# A fitted model's guesses (not simulated directly)

[ML-r²SCAN] La3Sb6AsC4 [I-43m], (100) surface: surface energy σ = 0.50 J m-2